Neural-network predictions for known or invented materials

Calculations on orthorhombic Ba4CoPO8 in Cmmm, orthorhombic (300 K) with ML-r2SCAN+U yield a lattice thermal conductivity without isotope scattering of 3.17 W m-1 K-1.